At the ML-r2SCAN+rVV10 level, orthorhombic Mg3 S2 Te1 (Cmc21) (temperature: 300) shows a mean lattice thermal conductivity with one isotope of each element at 300 K by the Boltzmann equation in r2SCAN of 8.9 W/(m K).
At the ML model of a dielectric-dependent hybrid + SOC level, the junction between β-(In0.125Ga0.875)2O3 and β-(Al0.625Ga0.375)2O3 (substrate: β-Al0.25In0.25Ga1.5O3(001)) (remark: this method failed a lab check) shows a hole barrier from the first layer into the second of 0.17 eV.
At the ML-r2SCAN+rVV10 with HSE06 band edges level, the Sr4P2O(001) (I4/mmm)/BaPdS2(010) (Cmcm) heterointerface shows a valence offset (film less substrate) of 0.56 eV.
According to ML-r2SCAN+rVV10, an AgMg(110)/SrO(001) (rock salt structure) stack (remark: this method failed a lab check) has a work of separation of 0.76 J/m².
According to ML-r2SCAN+U, Na2SmMnO4 (P2/m) has a hole mass of 3.01 m_e.
According to ML-r²SCAN, tetragonal Mg2 Pd5 Y1 (I4/mmm) has a plasma frequency of 4.28 eV.
According to ML-r²SCAN, tetragonal Au5 Ni12 Ti2 V2 Zn8 (P4mm) has an energy of formation of -0.25 eV per atom.
At the ML-r2SCAN+rVV10 level, the Mo(110)–single-layer InSe interface shows a unrelaxed work of separation of 4.13 J/m².
At the ML-r²SCAN level, the (20-1) surface of Au2Ti2C3 (C2/m) shows a work function of 4.72 eV.
According to ML-r²SCAN, the (10-3) surface of monoclinic As9 Ga4 In5 (P21) has a surface energy of 0.59 J/m².
According to ML-HSE06, Sr2TiTe4 (Pbam) has a predicted band gap of 0.47 eV.
According to ML-r²SCAN, a neutral missing O atom (v_O) in NASICON-type BaTi4(PO4)6 (O-rich) has a defect formation energy of 4.62 eV.
According to ML-r²SCAN, Y in Ti at 400 K has a free energy of segregation to grain boundaries of -0.29 eV.
At the ML-r²SCAN level, rhombohedral B6 Ca1 Ir12 (R-3m) shows a plasma frequency of 2.98 eV.
At the ML-r²SCAN level, the (011) surface of triclinic Ba3 O6 P2 (P-1) shows an ionization potential of 3.62 eV.
At the ML-r²SCAN level, the (121) surface of orthorhombic Ag1 S2 Y1 (Pnma) (from the bulk band edges) shows an ionization potential of 5.98 eV.